Calculated results with some random noise added

crystal  symmetry  system  functional  remark  result
4H-SiC  -  interstitial C in the first coordination shell of the C_Si substitutional defect  approximate HSE06  -  transition level above valence band (+1/0) 1.61 eV
wurtzite AlN  -  V_Al-V_N complex  approximate HSE06  v_Al can rearrange into a lower defect  binding energy for all-neutral constituents 4.64 eV
monoclinic HfO2  P21/c  Si_Hf-Sr_Hf complex  approximate HSE06  the host may rearrange around Si_Hf–Sr_Hf(+1); a lower state of Si_Hf–Sr_Hf(+1) may be missing; the host may rearrange around Si_Hf–Sr_Hf(0)  location of ε(+1/0) above the valence band edge 0.8 eV
α-quartz SiO2  -  P on the Si site beside Hf at a Si site  approximate HSE06  -  binding energy in the neutral charge state -0.11 eV